Surrogate-model predictions

Within ML-estimated HSE06, W on Sc's site next to a vacancy of Sc in cubic Sc2O3 (Ia-3) is found to have a binding energy for W<sub>Sc</sub><sup>+</sup> + V<sub>Sc</sub><sup>3-</sup> -> (W<sub>Sc</sub>–V<sub>Sc</sub>)<sup>2-</sup> (energy released on pairing) of 1.06 eV.